formula	space group	method	result
AgCo<sub>2</sub>F<sub>8</sub>Fr<sub>3</sub>	P-3m1	ML-r2SCAN+U+rVV10 shifted to the HSE06 gap	photovoltaic efficiency limit of a 0.5 μm film from direct optical transitions 0 %
La3Cu2Au4	C2/m	ML-r²SCAN	interband part of Im ε(ω) at a photon energy of 5 eV 6.4
As<sub>3</sub>K<sub>3</sub>O<sub>12</sub>Sc<sub>2</sub>	Cc	ML-r²SCAN	predicted band-gap deformation potential dE_g/d ln V -3.5 eV
Cu<sub>2</sub>In<sub>2</sub>O<sub>5</sub>	Pna2<sub>1</sub>	ML-r²SCAN	hydrostatic bulk modulus 153 GPa